Estimated by a model fitted to DFT

crystal & theory & remark & result \\
\hline
Fm-3m Ni(100) on P63/mmc InSe(0001) & surrogate r2SCAN+rVV10 & this method failed a lab check: work of separation & work of separation (WoS) 1.34 J m-2 \\
film of Ta (110) on Li$_3$PO$_4$ (010) (lithiophosphate structure) & surrogate r2SCAN+rVV10 & this method failed a lab check: a work of adhesion's change between two substrates & interfacial cleavage energy 0.77 J m-2 \\
V$_2$AlC (0001) [P6$_3$/mmc]/TaB$_2$ (10$\bar{1}$1) [P6/mmm] & surrogate r2SCAN+rVV10 & - & work of separation (WoS) 4.62 J m-2 \\
Ti$_6$Ge$_5$ (010) [Ibam]/PdS$_2$ (001) [Pbca] & surrogate r2SCAN+rVV10 & this method failed a lab check: work of separation & work of separation (WoS) 2.12 J m-2 \\
P63/mmc Ru(0001) on I41/amd Zr9S2(101) & surrogate r2SCAN+rVV10 & - & work of separation (WoS) 4.42 J m-2 \\
HoMg (100) [Pm$\bar{3}$m]/ScSe (100) [Fm$\bar{3}$m] & surrogate r2SCAN+rVV10 & - & work of separation (WoS) 1.75 J m-2 \\
TlErS$_2$ (0001) [R$\bar{3}$m]/Si$_3$N$_4$ (0001) [P6$_3$/m] & surrogate r2SCAN+rVV10 & - & work of separation (WoS) 0.65 J m-2 \\
LaTe (100) [Fm$\bar{3}$m]/SnO$_2$ (100) [P4$_2$/mnm] & surrogate r2SCAN+rVV10 & this method failed a lab check: work of separation & work of separation (WoS) 2.6 J m-2 \\
Nb$_3$B$_4$ (001) [Immm]/BaMg$_2$As$_2$ (0001) [P$\bar{3}$m1] & surrogate r2SCAN+rVV10 & this method failed a lab check: work of separation & work of separation (WoS) 1.94 J m-2 \\
TaN (10$\bar{1}$0) [P$\bar{6}$m2]/CoAl (110) [Pm$\bar{3}$m] & surrogate r2SCAN+rVV10 & - & work of separation (WoS) 2.46 J m-2 \\
Mg (0001) [P6$_3$/mmc]/Pt$_6$Si$_5$ (001) [P2$_1$/m] & surrogate r2SCAN+rVV10 & - & work of separation (WoS) 2.64 J m-2 \\
Li$_2$Te (111) [Fm$\bar{3}$m]/BeTe (100) [F$\bar{4}$3m] & surrogate r2SCAN+rVV10 & - & work of separation (WoS) 0.5 J m-2 \\
KTaO$_3$ (110) [Pm$\bar{3}$m]/Al$_2$O$_3$ (100) [C2/m] & surrogate r2SCAN+rVV10 & - & work of separation (WoS) 0.9 J m-2 \\
TiSb$_2$ (101) [I4/mcm]/MgMoO$_4$ (110) [C2/m] & surrogate r2SCAN+rVV10 & this method failed a lab check: work of separation & work of separation (WoS) 0.66 J m-2 \\
Pm-3m LuMg(110) on P63/mmc MnTe(10-12) & surrogate r2SCAN+rVV10 & this method failed a lab check: work of separation & work of separation (WoS) 1.6 J m-2 \\
PtO$_2$ (100) [Pnnm]/Bi$_2$S$_3$ (100) [Pnma] & surrogate r2SCAN+rVV10 & - & work of separation (WoS) 1.32 J m-2 \\
P4/mmm PdHg(111) on Pc Ag2ZnSiS4(010) & surrogate r2SCAN+rVV10 & this method failed a lab check: work of separation & work of separation (WoS) 1.1 J m-2 \\
Mn$_3$Ga (001) [I4/mmm]/Cu$_2$CdGeTe$_4$ (001) [I$\bar{4}$2m] & surrogate r2SCAN+rVV10 & this method failed a lab check: work of separation & work of separation (WoS) 1.9 J m-2 \\
Pt$_2$B (0001) [P6$_3$/mmc]/TiGe$_2$ (111) [Fddd] & surrogate r2SCAN+rVV10 & - & work of separation (WoS) 2.51 J m-2 \\
Y$_2$BiO$_2$ (101) [I4/mmm]/VNi$_3$ (001) [I4/mmm] & surrogate r2SCAN+rVV10 & - & work of separation (WoS) 2.17 J m-2 \\
Ti$_3$Al (20$\bar{2}$1) [P6$_3$/mmc]/ZnSe (110) [F$\bar{4}$3m] & surrogate r2SCAN+rVV10 & this method failed a lab check: work of separation & work of separation (WoS) 2.1 J m-2 \\
CaO$_2$H$_2$ (0001) [P$\bar{3}$m1]/LiCl (100) [Fm$\bar{3}$m] & surrogate r2SCAN+rVV10 & - & work of separation (WoS) 0.29 J m-2 \\
BaO (100) [Fm$\bar{3}$m]/BaTiO$_3$ (110) [P4mm] & surrogate r2SCAN+rVV10 & - & work of separation (WoS) 0.6 J m-2 \\
P63/mmc Ti(10-11) on R-3m Sr3P2O8(01-12) & surrogate r2SCAN+rVV10 & this method failed a lab check: work of separation & work of separation (WoS) 1.53 J m-2 \\
P63/mcm Nb5N6(10-10) on I-42m Cu2WS4(001) & surrogate r2SCAN+rVV10 & this method failed a lab check: work of separation & work of separation (WoS) 1.41 J m-2 \\
Co (0001) [P6$_3$/mmc]/CaZnF$_4$ (001) [I4$_1$/a] & surrogate r2SCAN+rVV10 & this method failed a lab check: work of separation & work of separation (WoS) 0.59 J m-2 \\
Pt$_5$Se$_4$ (001) [P2$_1$/c]/HfRu (100) [Pm$\bar{3}$m] & surrogate r2SCAN+rVV10 & - & work of separation (WoS) 3.48 J m-2 \\
Li$_3$PO$_4$ (110) [Pnma]/CaNb$_2$O$_4$ (010) [Pbcm] & surrogate r2SCAN+rVV10 & - & work of separation (WoS) 1.51 J m-2 \\
RuAl (110) [Pm$\bar{3}$m]/Ru$_2$B$_3$ (10$\bar{1}$0) [P6$_3$/mmc] & surrogate r2SCAN+rVV10 & - & work of separation (WoS) 5.03 J m-2 \\
Nb (100) [Im$\bar{3}$m]/Ni$_3$Se$_2$ (01$\bar{1}$2) [R32] & surrogate r2SCAN+rVV10 & - & work of separation (WoS) 3.72 J m-2 \\
PdHg (110) [P4/mmm]/LaPd$_3$ (100) [Pm$\bar{3}$m] & surrogate r2SCAN+rVV10 & - & work of separation (WoS) 2.77 J m-2 \\
CaZrO$_3$ (100) [Pnma]/ZrOS (110) [P2$_1$3] & surrogate r2SCAN+rVV10 & - & work of separation (WoS) 1.97 J m-2 \\